About these data: all values are estimated by a machine-learned model of the named method and are neither calculated nor measured. Some random noise has been added.

Based on ML-estimated HSE06 hybrid DFT, the binding energy of the complex (energy released on pairing) for neutral defects for a substitutional antimony impurity at the sulfur site complexed with cobalt at an interstitial site in 2H-MoS₂ (P6₃/mmc, hexagonal) is estimated at 1.4 eV.
Checked the ML-estimated r2SCAN meta-GGA relaxed work of adhesion for spinel-type MgAl2O4 (001) coated with Ta (110), with 0.89 ML of hydrogen at the boundary (remark: not checked against measurements) and got about 0.2 J/m2.
Checked the ML-estimated r2SCAN meta-GGA relaxed work of separation for a layer of TiN (001) on a substrate of HfO2 (100) (polar orthorhombic hafnia type) with 5.5e14 atoms/cm² of fluorine sandwiched between them (remark: not checked against measurements) and got 1.3 J/m2.
As for substitutional As next to a Cu interstitial defect in Ge (germanium), the binding energy E_b for neutral defects (energy released on pairing) with ML-estimated HSE06 hybrid DFT comes out at about -0.1 eV.
For reference, the ML-estimated HSE06 hybrid DFT Eb (positive means attraction) for neutral pair from neutral constituents for interstitial Mn next to interstitial Zn in alpha-SnO (P4/nmm) is 0.1 eV.
ML-estimated HSE06 hybrid DFT puts the binding energy (positive if they attract) (between neutral defects) for a vacancy of Ge next to Bi on Si's site in zinc-blende SiGe (F-43m, an ordered alloy) at 1.76 eV.
Evaluating the work of separation (relaxed separated slabs minus the joined interface, per unit area, with the impurity on its preferred side) for Sn (100) on CuAl2-type Mo2B (101) with boron at 10.8 atoms per nm² trapped beneath the film (remark: this method has passed no lab check, and failed one on pairs that react) with ML-estimated r²SCAN+rVV10 gives 1.56 J/m2.
Property: best-site segregation energy (interface minus semiconductor interior); system: the zinc-on-Ge substitution located at the Ge (001)/amorphous HfO2 boundary (remark: an idealized interface; a learned potential made the glass); ML-estimated r2SCAN meta-GGA value: -0.3 eV.
When Ag (111) on rhombohedral perovskite-type LaAlO3 (10-14) with nitrogen at a dose of 4.9e14 cm^-2 trapped beneath the film (remark: this method failed a lab check: a work of adhesion's change between two substrates) is treated with ML-estimated r²SCAN+rVV10, the relaxed film-substrate work of separation is 0.8 J/m2.
The entry for an extra sulfur atom on the monolayer and an adsorbed scandium atom in adjacent positions in the ML MoS2 lattice records the ML-estimated HSE06 hybrid DFT binding energy (neutral pair relative to its separate neutral parts, positive if bound) as 3.6 eV.
Our ML-estimated r2SCAN meta-GGA estimate of the segregation energy (energy change on moving the dopant from inside the semiconductor to its most stable interface site) for an interface between NbGe2 and Si (001) containing an extra hafnium atom between lattice sites (remark: an idealized interface) is about -2.83 eV.
The pairing energy for neutral pair from neutral constituents (positive if bound) obtained with ML-estimated HSE06 hybrid DFT for a defect pair of gallium-site hafnium and indium-site beryllium in CuAu-type In₀.₅Ga₀.₅As (chemically ordered alloy) is 1.44 eV.
ML-estimated r2SCAN meta-GGA | the TiAl/Si (111) interface with interstitial lithium (remark: an idealized interface) | bulk-to-interface transfer energy (dopant energy at the best interface site minus that in the semiconductor) | about -0.9 eV
With exchange and correlation described by ML-estimated r2SCAN meta-GGA, the impurity-modified work of separation for the CuZn (110)-on-Zr-terminated 211 MAX-type Zr2SnC (0001) interface carrying a sheet density of 7.1e14 phosphorus atoms per cm² (remark: not checked against measurements) is 2.13 J/m2.
System: the AuAl2/Si (001) heterointerface hosting the fluorine interstitial (remark: an idealized interface); functional: ML-estimated r2SCAN meta-GGA; segregation energy (minimum dopant energy over interface sites minus its energy within the semiconductor): -1.7 eV.
